Learned estimates of DFT results for real and hypothetical materials

Calculations on a TiO₂(101) [I4₁/amd]/TiO₂(100) [P4₂/mnm] stack with ML-r²SCAN+rVV10 with HSE06 band edges yield a VBO (film − the substrate) of -0.34 eV.
Calculations on P42/mnm TiO2(110) on R-3m RbLaS2(10-14) with ML-r²SCAN+rVV10 with HSE06 band edges yield a VBO (film − the substrate) of -1.80 eV.
With ML-r²SCAN+rVV10 with HSE06 band edges, we obtain for a cubic SrO(100)/monoclinic Ca₃V₂O₈(100) stack a VBO (film − the substrate) of 1.79 eV.
Calculations on a chalcopyrite-type ZnSnSb₂(110)/orthorhombic GeAsSe(001) stack with ML-r²SCAN+rVV10 with HSE06 band edges yield a VBO (film − the substrate) of 1.45 eV.
Calculations on a cubic SrCl₂(111)/cubic PbF₂(111) stack, coincidence cell 3 with ML-r²SCAN+rVV10 with HSE06 band edges yield a VBO (film − the substrate) of 0.10 eV.
Calculations on a matlockite-type BaHCl(101)/orthorhombic ZnAs(100) stack with ML-r²SCAN+rVV10 with HSE06 band edges yield a VBO (film − the substrate) of -2.40 eV.
Calculations on R-3m Ba2NF(10-14) on F-43m CdTe(110) with ML-r²SCAN+rVV10 with HSE06 band edges yield a VBO (film − the substrate) of 0.35 eV.
With ML-r²SCAN+rVV10 with HSE06 band edges, we obtain for a hexagonal InN(101̄0)/rhombohedral BaTiO₃(112̄0) stack a VBO (film − the substrate) of 1.94 eV.
Calculations on a cation-ordered rock-salt Li₃NbO₄(110)/polar orthorhombic ZrO₂(100) stack with ML-r²SCAN+rVV10 with HSE06 band edges yield a VBO (film − the substrate) of 0.01 eV.
Calculations on an orthorhombic ScAlN₂(010) [wurtzite (10-10)]/hexagonal MgTe(112̄0) stack with ML-r²SCAN+rVV10 with HSE06 band edges yield a VBO (film − the substrate) of -0.63 eV.
Calculations on a cubic InSb(110)/rhombohedral CdCl₂(0001) stack with ML-r²SCAN+rVV10 with HSE06 band edges yield a VBO (film − the substrate) of 4.15 eV.
Calculations on a rhombohedral BaTiF₆(112̄0)/cubic KZnF₃(100) stack, coincidence cell 4 with ML-r²SCAN+rVV10 with HSE06 band edges yield a VBO (film − the substrate) of -2.03 eV.
With ML-r²SCAN+rVV10 with HSE06 band edges, we obtain for a NaCl-type KH(100)/B3 BeTe(110) stack a VBO (film − the substrate) of 0.89 eV.
With ML-r²SCAN+rVV10 with HSE06 band edges, we obtain for an orthorhombic GeS(001)/tetragonal TlSe(110) stack a VBO (film − the substrate) of -0.40 eV.
With ML-r²SCAN+rVV10 with HSE06 band edges, we obtain for I4/mmm Bi2O2Se(101) on Pmn21 Ag3PS4(010) a VBO (film − the substrate) of 0.45 eV.
With ML-r²SCAN+rVV10 with HSE06 band edges, we obtain for P21/c TlAsS2(001) on I-42d AgGaS2(110) a VBO (film − the substrate) of 0.04 eV.
Calculations on a rhombohedral ZrCl₂(0001)/rhombohedral KLaO₂(0001) stack with ML-r²SCAN+rVV10 with HSE06 band edges yield a VBO (film − the substrate) of 0.07 eV.
Calculations on a cuprite Cu₂O(111)/cubic CaSe(100) stack with ML-r²SCAN+rVV10 with HSE06 band edges yield a VBO (film − the substrate) of 0.43 eV.
With ML-r²SCAN+rVV10 with HSE06 band edges, we obtain for a hexagonal CdS(0001)A/tetragonal TeO₂(101) stack a VBO (film − the substrate) of 0.93 eV.
Calculations on a cubic InSb(111)A/monoclinic MgV₂O₆(201) stack with ML-r²SCAN+rVV10 with HSE06 band edges yield a VBO (film − the substrate) of 3.57 eV.
With ML-r²SCAN+rVV10 with HSE06 band edges, we obtain for a cubic CdS(110)/α-BaCu₂Se₂(101) stack a VBO (film − the substrate) of -1.37 eV.
Calculations on a hexagonal CdS(101̄0)/tetragonal Ba₂ZnN₂(001) stack, coincidence cell 2 with ML-r²SCAN+rVV10 with HSE06 band edges yield a VBO (film − the substrate) of -1.85 eV.
With ML-r²SCAN+rVV10 with HSE06 band edges, we obtain for P63/mmc SrIn2P2(0001) on I222 Ag2BaSnSe4(010) a VBO (film − the substrate) of -0.08 eV.
With ML-r²SCAN+rVV10 with HSE06 band edges, we obtain for a hexagonal KSnAs(101̄0)/cubic Cs₂TeCl₆(110) stack a VBO (film − the substrate) of 3.02 eV.